# A fitted model's guesses for possibly hypothetical materials (not simulated directly)

* In2CdAl2NaAs5 in P-1: ML-r²SCAN+rVV10 predicted dE_g^dir/d ln V -3.84 eV
* Au9Ca2Pt in P4/mmm: ML-r²SCAN Im ε_inter at ħω = 1 eV 27.3
* BeZn4Se5 in I-4, (210) face: ML-r²SCAN+rVV10 isotropic part of the surface stress tensor (positive for tension) 0.29 N/m
* GaTi4Mo5 in P4/mmm: ML-r²SCAN transverse acoustic velocity 2.19 km s⁻¹